Properties predicted by machine learning for known or invented materials

Task: estimate the ML-r2SCAN+rVV10 with HSE06 band edges result for the Sb2Te3 (0001) [R-3m]/RbYS2 (10-14) [R-3m] interface.
Answer: valence band offset of Sb2Te3 with respect to RbYS2 0.68 eV

Q: What does ML-r2SCAN+rVV10 with HSE06 band edges give for the WSe2 (0001) [P6_3/mmc]/LiBr (110) [Fm-3m] interface?
A: The valence band offset of WSe2 with respect to LiBr is 2.11 eV.

Task: estimate the ML-r2SCAN+rVV10 with HSE06 band edges result for the RbTbS2 (10-14) [R-3m]/MoO3 (100) [Pnma] interface (remark: 4f levels left out).
Answer: valence band offset of RbTbS2 with respect to MoO3 2.76 eV

Task: estimate the ML-r2SCAN+rVV10 with HSE06 band edges result for P63mc MgTe(10-10) on P-3m1 BaMg2As2(0001).
Answer: valence band offset of MgTe with respect to BaMg2As2 -0.78 eV

Task: estimate the ML-r2SCAN+rVV10 with HSE06 band edges result for the CaSnF6 (01-12) [R-3]/Te2O5 (100) [P2_1] interface, coincidence cell 2.
Answer: valence band offset of CaSnF6 with respect to Te2O5 -2.41 eV

Task: estimate the ML-r2SCAN+rVV10 with HSE06 band edges result for the CaCd2As2 (0001) [P-3m1]/Al2O3 (01-12) [R-3c] interface.
Answer: valence band offset of CaCd2As2 with respect to Al2O3 3.88 eV

Q: What does ML-r2SCAN+rVV10 with HSE06 band edges give for the LuN (100) [Fm-3m]/DyNiSb (110) [F-43m] interface (remark: 4f levels left out)?
A: The valence band offset of LuN with respect to DyNiSb is -0.85 eV.

Q: What does ML-r2SCAN+rVV10 with HSE06 band edges give for F-43m GaAs(100) on Pn-3m Cu2O(110), fit 2?
A: The valence band offset of GaAs with respect to Cu2O is 0.72 eV.

Q: What does ML-r2SCAN+rVV10 with HSE06 band edges give for the BaZrO3 (110) [Pm-3m]/K2HgO2 (001) [I4/mmm] interface, coincidence cell 2?
A: The valence band offset of BaZrO3 with respect to K2HgO2 is -1.40 eV.

Task: estimate the ML-r2SCAN+rVV10 with HSE06 band edges result for the KCl (100) [Fm-3m]/Li3TaO4 (001) [C2/c] interface.
Answer: valence band offset of KCl with respect to Li3TaO4 -0.16 eV

Q: What does ML-r2SCAN+rVV10 with HSE06 band edges give for the Cs2PtC2 (10-10) [P-3m1]/FeP2 (001) [Pnnm] interface?
A: The valence band offset of Cs2PtC2 with respect to FeP2 is 0.90 eV.

Task: estimate the ML-r2SCAN+rVV10 with HSE06 band edges result for Fm-3m CaSe(100) on P63mc ZnO(11-20).
Answer: valence band offset of CaSe with respect to ZnO 1.36 eV

Q: What does ML-r2SCAN+rVV10 with HSE06 band edges give for the CsPbBr3 (100) [Pm-3m]/Bi2O2Se (103) [I4/mmm] interface?
A: The valence band offset of CsPbBr3 with respect to Bi2O2Se is 0.97 eV.

Task: estimate the ML-r2SCAN+rVV10 with HSE06 band edges result for Pnma MoO3(100) on F-43m InSb(110).
Answer: valence band offset of MoO3 with respect to InSb -2.95 eV

Q: What does ML-r2SCAN+rVV10 with HSE06 band edges give for the ZnTe (110) [F-43m]/SrN6 (011) [Fddd] interface?
A: The valence band offset of ZnTe with respect to SrN6 is 2.32 eV.

Task: estimate the ML-r2SCAN+rVV10 with HSE06 band edges result for the MgAl2C2 (0001) [P-3m1]/Si (111) [Fd-3m] interface.
Answer: valence band offset of MgAl2C2 with respect to Si -0.33 eV

Q: What does ML-r2SCAN+rVV10 with HSE06 band edges give for the Ba2Bi2O5 (100) [P2_1/c]/BaO (100) [Fm-3m] interface?
A: The valence band offset of Ba2Bi2O5 with respect to BaO is -0.37 eV.

Task: estimate the ML-r2SCAN+rVV10 with HSE06 band edges result for I-42m Cu2CdSnS4(001) on Fm-3m SnF3(111).
Answer: valence band offset of Cu2CdSnS4 with respect to SnF3 1.86 eV

Task: estimate the ML-r2SCAN+rVV10 with HSE06 band edges result for the PtAs2 (110) [Pa-3]/CdS (10-10) [P6_3mc] interface.
Answer: valence band offset of PtAs2 with respect to CdS 1.18 eV

Task: estimate the ML-r2SCAN+rVV10 with HSE06 band edges result for P63/mmc Na3Sb(10-10) on R-3 CaPtF6(11-20).
Answer: valence band offset of Na3Sb with respect to CaPtF6 3.52 eV

Q: What does ML-r2SCAN+rVV10 with HSE06 band edges give for the WO3 (001) [P4/nmm]/Ga2AsP (100) [P-4m2] [zincblende (110)] interface?
A: The valence band offset of WO3 with respect to Ga2AsP is -2.41 eV.

Q: What does ML-r2SCAN+rVV10 with HSE06 band edges give for the ZnSe (110) [F-43m]/GeTe (11-20) [R3m] interface?
A: The valence band offset of ZnSe with respect to GeTe is -1.24 eV.

Task: estimate the ML-r2SCAN+rVV10 with HSE06 band edges result for I4/mmm Sr2TiO4(110) on Cmc21 Bi2SiO5(100).
Answer: valence band offset of Sr2TiO4 with respect to Bi2SiO5 0.21 eV

Task: estimate the ML-r2SCAN+rVV10 with HSE06 band edges result for the RbCaF3 (110) [Pm-3m]/HfSe2 (0001) [P-3m1] interface.
Answer: valence band offset of RbCaF3 with respect to HfSe2 -3.82 eV

Task: estimate the ML-r2SCAN+rVV10 with HSE06 band edges result for the SrTiO3 (110) [Pm-3m]/AlPO4 (10-10) [P3_121] interface, coincidence cell 2.
Answer: valence band offset of SrTiO3 with respect to AlPO4 2.68 eV

Q: What does ML-r2SCAN+rVV10 with HSE06 band edges give for the SrO (100) [Fm-3m]/Ga2AsP (112) [P-4m2] [zincblende (110)] interface, coincidence cell 2?
A: The valence band offset of SrO with respect to Ga2AsP is -1.50 eV.

Task: estimate the ML-r2SCAN+rVV10 with HSE06 band edges result for the La2O3 (0001) [P-3m1]/Ge (110) [Fd-3m] interface.
Answer: valence band offset of La2O3 with respect to Ge -3.34 eV

Task: estimate the ML-r2SCAN+rVV10 with HSE06 band edges result for the RbLuS2 (0001) [R-3m]/Ga2AsP (100) [P-4m2] [zincblende (110)] interface.
Answer: valence band offset of RbLuS2 with respect to Ga2AsP 0.89 eV

Task: estimate the ML-r2SCAN+rVV10 with HSE06 band edges result for the GeTe (100) [Fm-3m]/CuInSe2 (101) [I-42d] interface.
Answer: valence band offset of GeTe with respect to CuInSe2 0.84 eV

Task: estimate the ML-r2SCAN+rVV10 with HSE06 band edges result for R-3m CdCl2(0001) on R-3c LaAlO3(01-12).
Answer: valence band offset of CdCl2 with respect to LaAlO3 -3.08 eV

Q: What does ML-r2SCAN+rVV10 with HSE06 band edges give for the FeP2 (010) [Pnnm]/HfO2 (100) [Pca2_1] interface?
A: The valence band offset of FeP2 with respect to HfO2 is 2.92 eV.

Task: estimate the ML-r2SCAN+rVV10 with HSE06 band edges result for the AlP (110) [F-43m]/Ga2O3 (100) [C2/m] interface, coincidence cell 2.
Answer: valence band offset of AlP with respect to Ga2O3 2.63 eV